ML-r²SCAN gives hexagonal Mg₁₆AlZn (P6̄2m) a colour CIELAB (L*) of 95.9.
ML-r2SCAN+rVV10 gives Cd2TeBr2 (P-3m1) an electron mass (in the ab plane) of 0.244 m_e.
ML-r2SCAN+U and HSE06 predicts that monoclinic MgMnAs₂O₅ (Pm) has an electronic polarisability of 13.8 Å³ per formula unit.
ML-r²SCAN gives Ca7Nb3Al15Sn14 (P2/m) a colour CIELAB (L*) of 79.8.
ML-r2SCAN+rVV10 predicts that trigonal NaSrHg₂ClO₄ (P3) has a Young's modulus of 47.6 GPa.
ML-r²SCAN gives monoclinic Ti₄Nb₃Mo₄ (C2/m) an elastic constant (C44) of 50.0 GPa.
ML-r²SCAN gives Y2AlCrS6 (R3) an electron mass (in the ab plane) of 2.11 m_e.
ML-r²SCAN predicts that S3Ge4Si2 (C2/m) has a sunlight absorbed by an opaque piece of 65.9 %.
ML-r²SCAN predicts that monoclinic Mg₂ErTaO₆ (P2₁/c) (at 300 kelvin) has a frequency below which heat is carried (50%) of 55.5 cm-1.
ML-r²SCAN predicts that CsRbY2Zn2O6 (Cmcm) has a mean sound speed of 3.04 km/s.
ML-r2SCAN+rVV10 with HSE06 band edges predicts that P43212 ZnP2(001) on P41212 SiO2(100) has a conduction offset (film less substrate) of -2.46 eV.
ML-HSE06 predicts that a ruthenium atom occupying an yttrium lattice site (Ru_Y) in orthorhombic YSi₃N₅ (P2₁2₁2₁) (remark: further charges may be stable) has a transition level below conduction band (0/-1) of 2.72 eV.